Estimates from a network trained on simulations for materials that may not exist (not simulated directly).

We ran ML-HSE06 on Mg7PbSm8O16 (P-1) (remark: 4f levels left out) and found that its estimated band gap Eg is 0.17 eV.
We ran ML-HSE06 on Sb2PbTeS2 (Imm2) and found that its estimated band gap Eg is 0.47 eV.
We ran ML-HSE06 on La7YMo8P24 (P2/c) and found that its estimated band gap Eg is 0.00 eV.
When MgCd7S8 (C2) is calculated with ML-HSE06, the estimated band gap Eg is 2.43 eV.
When C7H17NaO10 (P21) is calculated with ML-HSE06, the estimated band gap Eg is 6.58 eV.
When LiGaZrSn2Nb2O13 (P21) is calculated with ML-HSE06, the estimated band gap Eg is 4.58 eV.
When Sr3GaSb3 (P21/c) is calculated with ML-HSE06, the estimated band gap Eg is 0.87 eV.
When Li2Pb2NpO6 (P2) is calculated with ML-HSE06, the estimated band gap Eg is 3.18 eV.